Task: estimate the ML-r²SCAN result for the (001) surface of MgFe4As2 (I4/mmm).
Answer: E_vac − EF 3.57 eV

Q: What does ML-r²SCAN give for a (11-20) slab of In3Ir2Co4Cu3 (P-3m1)?
A: The E_vac − EF is 4.66 eV.

Q: What does ML-r²SCAN+D4 give for a (100) slab of cobalt mononitride (CoN) (Pnma)?
A: The E_vac − EF is 5.14 eV.

Task: estimate the ML-r²SCAN result for the (001) surface of WCrAsO (P4/nmm).
Answer: E_vac − EF 4.99 eV

Q: What does ML-r²SCAN+rVV10 give for a (0001) slab of KTi2OHf2 (P-3)?
A: The E_vac − EF is 2.33 eV.

Q: What does ML-r²SCAN give for a (10-1) slab of Hf6C5N (C2/m)?
A: The E_vac − EF is 3.52 eV.

Task: estimate the ML-r²SCAN result for the (001) surface of Ti2MgC2N (Immm).
Answer: E_vac − EF 3.43 eV

Q: What does ML-r²SCAN give for the (001) surface of TiGa (P4/nmm)?
A: The E_vac − EF is 4.32 eV.

Q: What does ML-r²SCAN give for a (10-1) slab of Ru3Ge (P21)?
A: The E_vac − EF is 4.71 eV.

Q: What does ML-r²SCAN give for a (12-35) slab of RhCr4 (R-3m)?
A: The E_vac − EF is 4.08 eV.

Q: What does ML-r²SCAN give for the (001) surface of Hf5Te (C2/m)?
A: The E_vac − EF is 3.73 eV.

Q: What does ML-r²SCAN give for a (100) slab of Mo4NbSi3 (I4/mcm)?
A: The E_vac − EF is 4.09 eV.